Learned estimates of DFT results for possibly hypothetical materials (not first-principles results)

| crystal | symmetry | method | predicted direct band gap deformation potential ∂Eg,dir/∂ln V [eV] |
|---|---|---|---|
| CdGdCoO4 | P21/m | ML-r2SCAN+U | -0.64 |
| trigonal Ra₂NiPtO₆ | #164 | ML-r2SCAN+U | -0.03 |
| monoclinic Y₂Se₂O₇ | #15 | ML-r2SCAN+U | 0.62 |
| tetragonal KLiCeO₃ | #81 | ML-r2SCAN+rVV10 | -1.17 |
| triclinic SnPdWF₈ | #1 | ML-r2SCAN+rVV10 | 0.57 |
| cubic PbGeClF₃ | #198 | ML-r²SCAN | 0.08 |
| monoclinic SrAgInSe₃ | #11 | ML-r²SCAN | -3.19 |
| tetragonal Ag₅(AsO₄)Se | #129 | ML-r²SCAN | 0.65 |
| RbCr(TeO4)2 | P-3 | ML-r2SCAN+U | 0.32 |
| monoclinic Al₂Si₂O₇ | #12 | ML-r²SCAN | -9.11 |
| monoclinic Ca(N₃)₂ | #11 | ML-r²SCAN | -0.25 |
| orthorhombic MgZnSnGeF₁₂ | #26 | ML-r2SCAN+U | -0.69 |
| LiSrPS4 | I41/acd | ML-r²SCAN | 0.50 |
| monoclinic Y₄N₂Se₂S | #8 | ML-r²SCAN | 2.58 |
| monoclinic SrAuScTe₃ | #11 | ML-r²SCAN | 1.09 |
| hexagonal Sn₃TiO₈ | #186 | ML-r2SCAN+U | -5.03 |
| rhombohedral CoNi₃O₈ | #166 | ML-r2SCAN+U+rVV10 | 1.66 |
| monoclinic BaMgAlF₇ | #14 | ML-r²SCAN | -6.90 |
| monoclinic RbLi₂Sc₃O₆ | #10 | ML-r2SCAN+rVV10 | -0.69 |
| hexagonal LiMnO₄·3H₂O | #186 | ML-r2SCAN+U+rVV10 | 0.69 |
| BaSr3SiAs2Se11 | Cmc21 | ML-r2SCAN+rVV10 | 1.48 |
| monoclinic NiFe₂(SiO₄)₂ | #4 | ML-r2SCAN+U | 0.66 |
| rhombohedral BiSbTe₂Se | #160 | ML-r2SCAN+rVV10 | 3.85 |
| Li2MgThS4 | I-42m | ML-r2SCAN+rVV10 | 1.93 |
| Ce2SbO5Br | Pnma | ML-r²SCAN | 2.04 |
| orthorhombic Ca₄BiSbTe | #63 | ML-r2SCAN+rVV10 | 1.70 |
| orthorhombic Br₃O₂F₅ | #71 | ML-r2SCAN+U | 0.52 |
| orthorhombic CrPS₃ | #62 | ML-r2SCAN+rVV10 | -0.03 |
| orthorhombic CsCuAlF₆ | #62 | ML-r²SCAN | 0.55 |
| triclinic MnV₄Zn₄O₁₅ | #1 | ML-r2SCAN+U | 3.97 |
| tetragonal Cs₄Rb₂CuSi₂O₈ | #136 | ML-r²SCAN | -0.70 |